Output of a DFT surrogate for possibly hypothetical materials

Compound  Space group  Theory  Result
GaSnB4Sb2Au8  P-42m, tetragonal  ML-DFT-r2SCAN  shear modulus 27.5 GPa
La2Ga3SbO5F10  P3m1, trigonal  ML-DFT-HSE06  estimated E_gap 5.46 eV